Machine-learning estimates, not calculations

We ran ML-r2SCAN+rVV10 on Cmce LaOS(110) on P63mc MgTe(10-10) and found that its ideal work of separation is 0.7 J m⁻².
We ran ML-r2SCAN+rVV10 on β-DyH2(111) grown on cubic Nb3Sn(111) and found that its ideal work of separation is 2.2 J m⁻².